Properties predicted by machine learning for possibly hypothetical materials (not simulated directly):

ML-r²SCAN+rVV10 predicts that non-crystalline Si₀.₄₅C₀.₂₃N₀.₂₂Ni₀.₁ (2.613 g/cc) (remark: a learned potential made the glass) has a Young's modulus of 214 GPa.
ML-r²SCAN+rVV10 gives amorphous Ti50La37Ge13 oxide (remark: a learned potential made the glass) a Young's modulus of 95 GPa.
ML-DFT (r2SCAN) gives a-Zr₀.₅₈W₀.₃₈Al₀.₀₄ (remark: a learned potential made the glass; the modulus is about 15% above a fully relaxed glass's) a Young's modulus of 95 GPa.
ML-r²SCAN+rVV10 gives non-crystalline Si₀.₅₅B₀.₃₄La₀.₁₁O₁.₇₈ (remark: a learned potential made the glass) a Young's modulus of 50.1 GPa.
ML-r²SCAN+rVV10 predicts that non-crystalline silicon barium tungsten oxynitride (Ba/(Si+Ba+W) = 0.33, W/(Si+Ba+W) = 0.11, N/(N+O) = 0.65) (remark: a learned potential made the glass) has a Young's modulus of 86 GPa.
ML-DFT (r2SCAN) predicts that a-Co₀.₈₅Ta₀.₁W₀.₀₅ (remark: a learned potential made the glass; the modulus is about 15% above a fully relaxed glass's) has a Young's modulus of 170 GPa.
ML-r²SCAN+rVV10 gives non-crystalline Ge₀.₄₅Te₀.₂₆As₀.₁₆Se₀.₁₃ (remark: a learned potential made the glass) a Young's modulus of 32.5 GPa.
ML-r²SCAN+rVV10 gives non-crystalline Si₀.₆₂Sr₀.₂₇Al₀.₁₁O₁.₆₈ (remark: a learned potential made the glass) a Young's modulus of 65 GPa.
ML-r²SCAN+rVV10 predicts that non-crystalline Si₀.₄₅Co₀.₃H₀.₁₈O₀.₀₇ (2.303 g/cc) (remark: a learned potential made the glass) has a Young's modulus of 129 GPa.
ML-r²SCAN+rVV10 gives non-crystalline Na₀.₇₁Si₀.₂₃Mg₀.₀₆O₀.₈₈ (remark: a learned potential made the glass) a Young's modulus of 49.3 GPa.
ML-r²SCAN+rVV10 predicts that non-crystalline Al₀.₇Ga₀.₂Hf₀.₁O₁.₅₅ (remark: a learned potential made the glass) has a Young's modulus of 151 GPa.
ML-r²SCAN+rVV10 gives amorphous C66O29Zr5 at 2.274 g/cm³ (remark: a learned potential made the glass) a Young's modulus of 172 GPa.
ML-r²SCAN+rVV10 predicts that amorphous Hf46Pt29Ta25 oxide (remark: a learned potential made the glass) has a Young's modulus of 110 GPa.
ML-r²SCAN+rVV10 predicts that amorphous Zr43Hf39Nb18 oxide (remark: a learned potential made the glass) has a Young's modulus of 131 GPa.
ML-r²SCAN+rVV10 predicts that non-crystalline titanium tungsten silicon oxynitride (W/(Ti+W+Si) = 0.24, Si/(Ti+W+Si) = 0.08, N/(N+O) = 0.5) (remark: a learned potential made the glass) has a Young's modulus of 139 GPa.
ML-r²SCAN+rVV10 predicts that non-crystalline Nb₀.₆Zr₀.₂₆Y₀.₁₄O₂.₂₃ (remark: a learned potential made the glass) has a Young's modulus of 93 GPa.